Task: estimate the ML-HSE06 + spin-orbit coupling result for a Si1−xGex (x = 0.59375)/Si1−xGex (x = 0.125) heterostructure on Si(001) (remark: this method failed a lab check).
Answer: conduction band step from Si0.40625Ge0.59375 to Si0.875Ge0.125 -0.17 eV

Task: estimate the ML-HSE06 + spin-orbit coupling result for a ZnxCd1−xTe (x = 0.75)/In0.0625Al0.25Ga0.6875As0.1875Sb0.8125 heterostructure on In0.9375Al0.0625As(001) (remark: this method failed a lab check).
Answer: conduction band step from Zn0.75Cd0.25Te to In0.0625Al0.25Ga0.6875As0.1875Sb0.8125 -0.41 eV